Estimated by a model fitted to DFT

estimated DFT-HSE06 run on zincblende aluminum arsenide, Mn_Al-Se_As pair finished: binding energy (positive if they attract) (between neutral defects) = 1.96 eV
ML-estimated DFT-HSE06 run on rhombohedral perovskite lanthanum aluminate, V_Al-V_La pair finished: binding energy (positive if they attract) (v_Al(+1) + v_La(-1) → v_Al–v_La(0)) = 1.35 eV
estimated DFT-HSE06 run on wurtzite gallium nitride (P63mc, #186), Lu_Ga-F_i pair finished: binding energy (positive if they attract) (Fermi level at mid-gap) = 0.72 eV
surrogate DFT-HSE06 run on wurtzite aluminum nitride (P63mc, #186), P_N-Sn_Al pair finished: binding energy (positive if they attract) (P_N(+1) + Sn_Al(+1) → P_N–Sn_Al(+2)) = -0.37 eV
ML-estimated DFT-HSE06 run on 2H-tungsten diselenide, B_W-Si_Se pair finished: binding energy (positive if they attract) (between neutral defects) = 1.06 eV
ML-predicted DFT-HSE06 run on diamond cubic silicon, Al_Si-N_i pair finished: binding energy (positive if they attract) (between neutral defects) = 1.64 eV
ML-DFT-HSE06 run on alpha-alumina, C_Al-In_Al pair finished: binding energy (positive if they attract) (C_Al(+2) + In_Al(0) → C_Al–In_Al(+2)) = 0.46 eV
ML-estimated DFT-HSE06 run on monoclinic zirconia (P21/c, #14), Cu_Zr-Hf_Zr pair finished: binding energy (positive if they attract) (Cu_Zr(+1) + Hf_Zr(0) → Cu_Zr–Hf_Zr(+1)) = 0 eV
ML-estimated DFT-HSE06 run on cubic boron arsenide, As-site Ga adjacent to vanadium in an interstitial position finished: binding energy (positive if they attract) (Ga_As(-2) + vanadium_i(+1) → Ga_As–vanadium_i(-1)) = 1.58 eV
estimated DFT-HSE06 run on B4 zinc oxide, Be_Zn-Ni_i pair finished: binding energy (positive if they attract) (between neutral defects) = 0.41 eV
ML-DFT-HSE06 run on zincblende gallium phosphide, As_P-F_P pair finished: binding energy (positive if they attract) (As_P(0) + F_P(0) → As_P–F_P(0)) = 0.44 eV
estimated DFT-HSE06 run on ordered Hf0.5Zr0.5O2 (Pc, #7), As_Zr-Sr_Hf pair, chemically ordered alloy finished: binding energy (positive if they attract) (As_Zr(-1) + Sr_Hf(-2) → As_Zr–Sr_Hf(-3)) = 0.13 eV
ML-predicted DFT-HSE06 run on zircon-type hafnium silicate, Fe_Hf-W_Hf pair finished: binding energy (positive if they attract) (Fe_Hf(-2) + W_Hf(-3) → Fe_Hf–W_Hf(-5)) = -1.39 eV
surrogate DFT-HSE06 run on cubic Y2O3 (Ia-3), Cl on O's site next to Nb on Y's site finished: binding energy (positive if they attract) (Cl_O(-1) + Nb_Y(0) → Cl_O–Nb_Y(-1)) = 0.91 eV
estimated DFT-HSE06 run on tungstenite (tungsten disulfide) (P63/mmc, #194), Cd_W-Si_S pair finished: binding energy (positive if they attract) (Cd_W(-2) + Si_S(0) → Cd_W–Si_S(-2)) = 0.45 eV
ML-DFT-HSE06 run on beta-gallium oxide, C_O-Sr_Ga pair finished: binding energy (positive if they attract) (Fermi level at the host's own trapped hole's level) = 0.45 eV
ML-estimated DFT-HSE06 run on rutile TiO2 (P42/mnm), Sc on Ti's site next to interstitial H finished: binding energy (positive if they attract) (Sc_Ti(-1) + H_i(0) → Sc_Ti–H_i(-1)) = 0.04 eV
ML-DFT-HSE06 run on monoclinic hafnium oxide, K_i-Ni_i pair finished: binding energy (positive if they attract) (K_i(+1) + Ni_i(0) → K_i–Ni_i(+1)) = 0.18 eV
ML-DFT-HSE06 run on zincblende Si0.5Ge0.5, Ag_Ge-P_Si pair, chemically ordered alloy finished: binding energy (positive if they attract) (Fermi level at the valence band's top) = 0.56 eV
estimated DFT-HSE06 run on InGaZnO4 (P2/m), Ta on In's site next to interstitial Li, an ordered alloy finished: binding energy (positive if they attract) (Fermi level at the conduction band's bottom) = -0.57 eV
ML-DFT-HSE06 run on CuAu-type In0.5Ga0.5As, Ca_Ga-N_As pair, chemically ordered alloy finished: binding energy (positive if they attract) (Fermi level at mid-gap) = 0.83 eV
ML-predicted DFT-HSE06 run on zincblende gallium antimonide (F-43m, #216), Si_Sb-Cl_i pair finished: binding energy (positive if they attract) (Si_Sb(-1) + Cl_i(+1) → Si_Sb–Cl_i(0)) = 0.64 eV
estimated DFT-HSE06 run on β-Si3N4 (P63/m), Br on N's site next to Zr on Si's site finished: binding energy (positive if they attract) (Br_N(0) + Zr_Si(-1) → Br_N–Zr_Si(-1)) = 1.04 eV
ML-DFT-HSE06 run on zinc-blende GaAs (F-43m), Fe on Ga's site next to Mg on Ga's site finished: binding energy (positive if they attract) (Fe_Ga(0) + Mg_Ga(-1) + h⁺ → Fe_Ga–Mg_Ga(0)) = 0.2 eV